Estimated by a model fitted to DFT

{"formula": "wurtzite GaN", "case": "Cd_Ga-Na_Ga complex", "xc": "ML-estimated HSE06", "remark": "shallow levels aren't counted", "location of ε(+1/0) above the valence band edge [eV]": 0.1}